{"compound": "Hf5Ru6Al", "space_group": "Immm", "method": "ML-r2SCAN meta-GGA", "predicted energy band gap [eV]": 0.00}
{"compound": "RhIrAsO6", "space_group": "P-31c", "method": "ML-r2SCAN meta-GGA", "ΔEf [eV atom⁻¹]": -0.97}
{"compound": "Pd5In3 contact to GaN(10-10)", "method": "ML-r2SCAN with HSE06 band edges", "remark": "this method failed a lab check", "Ec − EF at the interface [eV]": 1.44}
{"compound": "(001) HfTi2N3 surface", "space_group": "Cmmm", "method": "ML-r2SCAN meta-GGA", "surface energy [J/m2]": 1.58}